Surrogate-model predictions

* fluorite CaF2, nearest-neighbour pair of Cl substituting for F and a single O atom replacing F: ML-estimated HSE06 complex binding energy for total charge +1 1.49 eV
* periclase (MgO), complex of substitutional C on the O sublattice and P in place of one O atom: ML-HSE06 fixed-charge binding energy for C_O(+1) + P_O(+1) → C_O–P_O(+2) 3.27 eV
* LaAlO3 (R-3c), interstitial Co atom in charge state 0, rhombohedral: ML-estimated r2SCAN kinetic barrier to long-range diffusion 1.33 eV
* beta-Si3N4, S_N-Zr_Si complex: ML-HSE06 energy lowering upon pairing, S_N(+1) + Zr_Si(0) → S_N–Zr_Si(+1) 0.17 eV
* SiC, N substituting C and migrating via a C vacancy with charge -1, 3C: ML-estimated r2SCAN migration energy 3.77 eV
* zinc-blende GaAs, extra Na atom between lattice sites adjacent to As on the Ga sublattice: ML-predicted HSE06 (remark: shallow levels aren't counted) position of the +1/-1 level above the VBM 1.32 eV
* CoSi2, La on Si moving with a neighbouring V_Si, fluorite-type: ML-estimated r2SCAN migration energy 2.51 eV
* zinc-blende ZnSe (F-43m), Ge on Zn's site next to Ti on Zn's site: ML-estimated HSE06 equilibrium binding energy at the conduction band's bottom 0.23 eV
* monoclinic HfO2, Be_Hf substitutional defect next to the W_Hf substitutional defect: ML-predicted HSE06 (remark: shallow levels aren't counted) transition level for +2/0 relative to the VBM 0.95 eV
* wurtzite ZnO, Hf occupying one Zn site and a single Hf atom replacing Zn on neighbouring sites: ML-HSE06 (remark: shallow levels aren't counted) (+4/+3) level measured from the valence band maximum 2.04 eV
* cubic AlAs, Te-on-As substitution with the F_As substitutional defect as its nearest neighbour: estimated HSE06 binding energy for E_F pinned at the conduction band's bottom 1.26 eV
* wurtzite GaN (P63mc), Cl at a N site paired with substitutional F on the N sublattice: ML-estimated HSE06 (remark: shallow levels aren't counted) E(+4/+2) − E_VBM 1.56 eV
* BeO (P63mc), +2 state of interstitial Zr atoms, wurtzite: surrogate r2SCAN migration enthalpy 1.73 eV
* alpha-Al2O3, fluorine atom occupying an oxygen site next to rhenium replacing an aluminum atom: surrogate HSE06 (remark: shallow levels aren't counted) -1/-2 level relative to the VBM 7.27 eV
* cubic Sc2O3 (Ia-3), nearest-neighbour configuration of Li at a site normally held by Sc and interstitial Mn: estimated HSE06 (remark: shallow levels aren't counted) energy of the 0/-1 transition above the valence band top 3.53 eV
* ZnS, La atom at an interstitial site carrying total charge +3, zinc-blende: ML-estimated r2SCAN hopping barrier for long-range diffusion 1.36 eV